Learned estimates of DFT results for possibly hypothetical materials

formula; symmetry; system; method; result
CdBeAl2; P4/mmm; (111) surface; ML-DFT-r2SCAN; electron work function 4.15 eV
RaAlF5; I-43m; -; ML-DFT-r2SCAN; m_h* 9.6 m0